These calculated values have been blurred a little, so none is exact

{"formula": "silicon", "case": "S in place of one Si atom paired with a C interstitial", "xc": "approximate HSE06", "remark": "S_Si–C_i can rearrange into a lower defect", "binding energy of the pair in charge state +1 [eV]": 1.87}
{"formula": "HfO2", "sg": "P21/c", "case": "Mo migration by the interstitial mechanism, monoclinic, charge +2, unpaired electrons: 2", "xc": "approximate HSE06", "activation energy for migration (along [1 0 1]) [eV]": 2.61}
{"formula": "CdTe", "sg": "F-43m", "case": "Ca substituting Cd and migrating via a Cd vacancy, q = -2, zinc-blende", "xc": "approximate r2SCAN", "hopping barrier for long-range diffusion (in all three dimensions) [eV]": 1.08}
{"formula": "ZB GaAs", "case": "Be substituting for Ga next to Te in place of one As atom", "xc": "approximate HSE06", "Fermi-level-dependent binding energy at mid-gap [eV]": 0.78}
{"formula": "wurtzite AlN", "case": "Ga on interstitial sites in the +3 charge state", "xc": "approximate r2SCAN", "migration energy (within the (0 0 1) plane) [eV]": 1.33}
{"formula": "monoclinic Ga2O3", "case": "S on the O sublattice and In at a site normally held by Ga on neighbouring sites", "xc": "approximate HSE06", "E(+2/0) − E_VBM [eV]": 1.86}
{"formula": "wurtzite GaN", "case": "Mn replacing a Ga atom beside a Mg atom occupying a Ga site", "xc": "approximate HSE06", "location of ε(0/-1) above the valence band edge [eV]": 1.5}
{"formula": "CaF2", "sg": "Fm-3m", "case": "oxygen migration by the vacancy mechanism, fluorite-type, on F's site, paired with a vacancy of F, charge 0", "xc": "approximate r2SCAN", "migration energy (in all three dimensions) [eV]": 0.81}
{"formula": "bixbyite Y2O3", "case": "nearest-neighbour pair of Zr on the Y sublattice and the O vacancy", "xc": "approximate HSE06", "binding energy (attraction positive) for Zr_Y(0) + v_O(0) → Zr_Y–v_O(0) [eV]": -0.02}
{"formula": "tetragonal SrTiO3", "case": "nearest-neighbor pair of a missing Ti atom and the O vacancy", "xc": "approximate HSE06", "remark": "sensitive to the host's soft mode; the perfect host can distort, which the reference lacks; the host may rearrange around v_O–v_Ti(+1); the host may rearrange around v_Ti(-1); v_Ti can rearrange into a lower defect", "pair binding energy at total charge +1 [eV]": 0.81}
{"formula": "monoclinic ZrO2", "sg": "P21/c", "case": "complex of Nb in place of one Zr atom and an O vacancy", "xc": "approximate HSE06", "+2/+1 transition level relative to the CBM (downward) [eV]": 1.91}
{"formula": "hafnon, HfSiO4", "case": "first-neighbour pair formed by one N atom in place of a host O atom and B occupying one Si site", "xc": "approximate HSE06", "association energy for B_Si(-1) + N_O(0) → B_Si–N_O(-1) [eV]": 0.97}
{"formula": "rutile TiO2", "sg": "P42/mnm", "case": "Al_Ti-F_O complex", "xc": "approximate HSE06", "remark": "sensitive to the host's soft mode", "fixed-charge binding energy (q = -1) [eV]": 0.52}
{"formula": "beta-Si3N4", "case": "B occupying one Si site adjacent to one Ti atom in place of a host Si atom", "xc": "approximate HSE06", "binding energy (positive if they attract) (B_Si(0) + Ti_Si(0) → B_Si–Ti_Si(0)) [eV]": -0.11}
{"formula": "alpha-Al2O3", "case": "C at an Al site paired with substitutional Ga on the Al sublattice", "xc": "approximate HSE06", "stabilization energy of the pair in C_Al(+1) + Ga_Al(0) → C_Al–Ga_Al(+1) [eV]": -0.18}
{"formula": "cubic diamond (C)", "case": "As_C-S_C complex", "xc": "approximate HSE06", "remark": "As_C–S_C(+3) may not be converged", "binding energy at E_F = the valence band's top [eV]": -3.47}